- Os₃Ga₂Ge₃ (P4̄n2, tetragonal): ML-r2SCAN + spin-orbit coupling conduction-band spin splitting 0.0 meV
- Sr₂H₂Se (I4/mmm, tetragonal): ML-r2SCAN + spin-orbit coupling conduction-band spin splitting 0.0 meV